## amorphous Si51H31N18 at 1.867 g/cm³
ML-r2SCAN+rVV10 results
remark: a learned potential made the glass
modulus of elasticity in tension: 62 GPa

## AsMgPSi (I2$_{1}$2$_{1}$2$_{1}$, No. 24), As monovacancy (VAs)
ML-HSE results
remark: further charges may be stable
ε(0/−1) − E$_{v}$: 1.2 eV

## C$_{4}$Hf$_{3}$Sc (P2/m, No. 10), neutral C monovacancy (VC), in the carbon-rich limit
ML-r²SCAN results
defect formation energy: 0.1 eV

## Al$_{2}$Ca$_{3}$O$_{10}$SiZn$_{2}$ (Imm2, No. 44), (001) slab, from the bulk band edges
ML-r²SCAN results
valence band maximum below the vacuum level: 5.9 eV

## Ca6Ge5ZrO18 (P21/c)
ML-r2SCAN+U results
G: 54 GPa

## interface between ScIn$_{3}$ and AlGaAs$_{2}$ (110)
ML-r2SCAN with HSE06 band edges results
remark: this method failed a lab check
n-type barrier height: 0.8 eV

## Si$_{1-x}$Ge$_{x}$ (x = 0.5625)/Si$_{1-x}$Ge$_{x}$ (x = 0.46875) heterojunction on Si$_{0.15625}$Ge$_{0.84375}$(001)
ML-HSE06 + spin-orbit coupling results
remark: this method failed a lab check
CBO (Si$_{0.53125}$Ge$_{0.46875}$ relative to Si$_{0.4375}$Ge$_{0.5625}$): -0.1 eV

## AuCsK$_{2}$O$_{2}$ (Pnma, No. 62), Au on the Cs site (AuCs)
ML-HSE results
remark: further charges may be stable
ε(+1/0) − E$_{v}$: 0.4 eV

## CuO$_{2}$Y (R$\bar{3}$m, No. 166), B on the O site (BO)
ML-r2SCAN with HSE06 band edges results
remark: further charges may be stable
ε(0/−1) − E$_{v}$: 2.1 eV

## amorphous Zr81La19 oxide
ML-r2SCAN with HSE06's shift results
remark: a learned potential made the glass; this method failed a lab check
estimated Tauc gap energy E$_{T}$: 5.2 eV

## CaPtSiO5 (P212121), O migration by the vacancy mechanism, charge: -2, path: the easiest
ML-HSE06 on a learned potential's paths results
migration barrier: 1.0 eV

## NaGdF4 (P3)
ML-r²SCAN results
total (electronic + ionic) dielectric constant: 10

## Cs$_{5}$Ge$_{2}$S$_{6}$Te (C2/m, No. 12)
ML-r2SCAN+rVV10 results
estimated band gap: 1.2 eV

## strontium (001) on lanthanum scandate (100) (orthorhombic perovskite structure)
ML-r2SCAN+rVV10 with HSE06 band edges results
n-type barrier height: 1.3 eV

## CsMg$_{2}$Zn$_{4}$ (P4/mmm, No. 123)
ML-GGA-PBEsol results
estimated band gap: 0.0 eV

## amorphous S20Zn13Se52Te15
an ML model of a learned potential results
density ρ: 4.2 g/cm³